Estimates, from a fitted model

compound | ML-estimated specific electrical resistance [μΩ cm]
Co₁.₂₅Ge₀.₉₈O₀.₀₂, 121
cubic Ti₀.₀₅Hf₀.₉₅ [Im3̄m], 44.7
CeAl₁.₇₄Si₀.₂₆, 109
Ti₂SiC, 25.9
tetragonal CaCu₂P₂ [I4/mmm], 40.7
NaGaSi, 878
Zr₄V₂Si₅, 70
ScSi6, 52